Estimates for ideal, clean interfaces

{"formula": "V3Si(110) (Pm-3n)/Cu(100) (Fm-3m) interface", "xc": "ML-r²SCAN+rVV10", "work of separation [J/m^2]": 3.85}
{"formula": "Cmcm ScGe(010) on P-3m1 CaZn2P2(10-11)", "xc": "ML-r²SCAN+rVV10", "remark": "this method failed a lab check: work of separation", "work of separation [J/m^2]": 1.4}
{"formula": "Ta4N5(100) (I4/m)/Ba2ZnAs2(010) (Ibam) interface", "xc": "ML-r²SCAN+rVV10", "remark": "this method failed a lab check: work of separation", "work of separation [J/m^2]": 1.11}
{"formula": "NiSi(001) (Pnma)/HfO2(001) (P4_2/nmc) interface", "xc": "ML-r²SCAN+rVV10", "remark": "this method failed a lab check: work of separation", "work of separation [J/m^2]": 1.57}
{"formula": "Ag(110) (Fm-3m)/Pr2O2S(0001) (P-3m1) interface", "xc": "ML-r²SCAN+rVV10", "remark": "this method failed a lab check: work of separation", "work of separation [J/m^2]": 0.79}
{"formula": "AgCl(110) (Fm-3m)/LaSeF(10-10) (P6_3/mmc) interface", "xc": "ML-r²SCAN+rVV10", "work of separation [J/m^2]": 0.69}
{"formula": "TbMg(110) (Pm-3m)/CdP2(110) (Pna2_1) interface", "xc": "ML-r²SCAN+rVV10", "remark": "this method failed a lab check: work of separation", "work of separation [J/m^2]": 1.76}
{"formula": "P63/mmc Ti2GaC(0001) on Cmcm BaZnOS(011)", "xc": "ML-r²SCAN+rVV10", "remark": "this method failed a lab check: work of separation", "work of separation [J/m^2]": 1.85}
{"formula": "P4/mmm TiAl(101) on P-31m Li2ZrF6(10-10)", "xc": "ML-r²SCAN+rVV10", "remark": "this method failed a lab check: work of separation", "work of separation [J/m^2]": 0.45}
{"formula": "Ir3Si4(100) (Pnma)/YSi2(001) (I4_1/amd) interface", "xc": "ML-r²SCAN+rVV10", "work of separation [J/m^2]": 2.57}
{"formula": "Co2B(101) (I4/mcm)/HgF2(110) (Fm-3m) interface", "xc": "ML-r²SCAN+rVV10", "remark": "this method failed a lab check: work of separation", "work of separation [J/m^2]": 2.41}
{"formula": "SrTiO3(100) (Pm-3m)/K2Pt(111) (Fm-3m) interface", "xc": "ML-r²SCAN+rVV10", "work of separation [J/m^2]": 0.66}
{"formula": "LaRh2(100) (Fd-3m)/LaNi2(100) (Fd-3m) interface", "xc": "ML-r²SCAN+rVV10", "work of separation [J/m^2]": 3.69}
{"formula": "Fm-3m Co2FeAl(110) on Fm-3m HfO2(110)", "xc": "ML-r²SCAN+rVV10", "remark": "this method failed a lab check: work of separation", "work of separation [J/m^2]": 1.54}
{"formula": "Mo5Si3(101) (I4/mcm)/InNbO4(010) (P2/c) interface", "xc": "ML-r²SCAN+rVV10", "remark": "this method failed a lab check: work of separation", "work of separation [J/m^2]": 2.08}
{"formula": "Lu(0001) (P6_3/mmc)/TlSbTe2(0001) (R-3m) interface", "xc": "ML-r²SCAN+rVV10", "remark": "this method failed a lab check: work of separation", "work of separation [J/m^2]": 1.74}
{"formula": "TiSi2(021) (Cmcm)/Sr2NBr(10-14) (R-3m) interface", "xc": "ML-r²SCAN+rVV10", "remark": "this method failed a lab check: work of separation", "work of separation [J/m^2]": 1.13}
{"formula": "TaS2(0001) (P6_3/mmc)/ZnF2(101) (P4_2/mnm) interface", "xc": "ML-r²SCAN+rVV10", "remark": "this method failed a lab check: work of separation", "work of separation [J/m^2]": 0.28}
{"formula": "LaGa2(10-11) (P6/mmm)/CuAl2(110) (I4/mcm) interface", "xc": "ML-r²SCAN+rVV10", "work of separation [J/m^2]": 1.97}
{"formula": "P63/mmc Tm(0001) on I41/amd NbBO4(110)", "xc": "ML-r²SCAN+rVV10", "remark": "this method failed a lab check: work of separation", "work of separation [J/m^2]": 3.21}
{"formula": "Co(111) (Fm-3m)/TaC(100) (Fm-3m) interface", "xc": "ML-r²SCAN+rVV10", "work of separation [J/m^2]": 3.11}
{"formula": "TaN(100) (Fm-3m)/Ga2Te5(101) (I4/m) interface", "xc": "ML-r²SCAN+rVV10", "remark": "this method failed a lab check: work of separation", "work of separation [J/m^2]": 1.06}
{"formula": "P4/mmm NbRu(111) on Pnma SrCaGe(100)", "xc": "ML-r²SCAN+rVV10", "remark": "this method failed a lab check: work of separation", "work of separation [J/m^2]": 2.02}
{"formula": "Hf2Te(100) (C2/m)/Fe(110) (Im-3m) interface", "xc": "ML-r²SCAN+rVV10", "work of separation [J/m^2]": 2.76}